Formula  Symmetry  Case  Method  Ionization potential [eV]
(101)-oriented B4AsP3 surface  I-42m  from the bulk band edges  ML-r2SCAN  5.35
CsPbI3  P4/mbm  (310) surface, from the bulk band edges  ML-r²SCAN+rVV10  5.45